Na3ScTi16O14 (103) surface (P42/mmc) | ML-r²SCAN+rVV10 | work function Φ: 3.16 eV
amorphous B36Mg31Nb19Ta14 oxide | ML-r²SCAN+rVV10 (remark: a learned potential made the glass) | per-atom formation energy: -2.81 eV per atom
interface of GaP0.1875As0.8125 with In0.3125Ga0.6875As0.75Sb0.25, strained to InP (001) | ML-HSE06 with spin–orbit coupling (remark: this method failed a lab check) | CBO (In0.3125Ga0.6875As0.75Sb0.25 relative to GaAs0.8125P0.1875): -0.18 eV
CdZrN2 (P3m1) | ML-DFT (r2SCAN) | heat of formation: -0.90 eV per atom
largely disordered Ti3Ni on amorphous SiO2 | ML-DFT (r2SCAN) (remark: a learned potential made the glass) | unrelaxed work of adhesion: 3.48 J m-2
Ti2NbO5 (120) surface (Pca21), from the bulk band edges | ML-r²SCAN+U | valence band maximum below the vacuum level: 4.13 eV
Ho3In6Te8As4 (Pmc21) | ML-r²SCAN+rVV10 (remark: 4f levels left out) | estimated E_gap: 0.00 eV
In2PAs (P-4m2), In vacancy | ML-r²SCAN+rVV10 with HSE06 band edges (remark: further charges may be stable) | (0/-) level relative to the valence band maximum: 0.71 eV
CuInW2O8 (C2/c), W-site Nb | ML-r²SCAN with HSE06 band edges (remark: further charges may be stable) | (0/-) level relative to the valence band maximum: 0.28 eV
amorphous Sb57Zn32Hf11 oxide | ML-r²SCAN+rVV10 (remark: a learned potential made the glass) | ρ: 6.39 g/cm^3
P63mc AlN (11-20)/Pa-3 RuSe2 (100) stack | ML-r²SCAN+rVV10 (remark: this method failed a lab check) | work of separation (WoS): 1.26 J m-2
Ti3Au (Pm-3n) | ML-PBEsol with spin–orbit coupling | electrical resistivity at 300 K: 50 μΩ·cm
BaSn2Bi (Cmcm), Sn and Bi on each other's sites, charge: 0 | ML-DFT (r2SCAN) | ΔE for site exchange of a nearby atom pair: 0.25 eV
Tl4Cu4Hg2Ge3Se5S (P3) | ML-hybrid DFT (HSE06) | estimated E_gap: 0.69 eV
CrMn2GaN (P4/mmm) | ML-DFT (r2SCAN) | bulk modulus: 120 GPa
Al7Ir8O27 (Pnnm) | ML-DFT (r2SCAN) | plasma frequency ωp: 0.91 eV
Sr3WO6 (R3) | ML-hybrid DFT (HSE06) | ε(0): 15.5
SnTaNbO6 (P-31c) | ML-hybrid DFT (HSE06) | estimated E_gap: 2.22 eV
C2/m AlNbO4 (110)/Cc Ga2S3 (010) stack | ML-r²SCAN+rVV10 (remark: this method failed a lab check) | work of separation (WoS): 0.78 J m-2
Sc2FeRh5Mo2 (P4/mbm) | ML-DFT (r2SCAN) | plasma frequency ωp: 3.21 eV
interface of Cd0.5Zn0.5Se with Cd0.1875Mg0.8125S0.75Te0.25, strained to InP (001) | ML-HSE06 with spin–orbit coupling (remark: this method failed a lab check) | CBO (Cd0.1875Mg0.8125S0.75Te0.25 relative to Zn0.5Cd0.5Se): 0.77 eV
Rh (001) deposited on SrF2 (110) (fluorite type) | ML-r²SCAN+rVV10 with HSE06 band edges | electron injection barrier: 4.15 eV
Ir (110)–single-layer WS2 interface | ML-r²SCAN+rVV10 | rigid work of separation: 1.76 J m-2
GaNbSbO5 (P21/c) | ML-r²SCAN+rVV10 | average electron effective mass: 2.42 m₀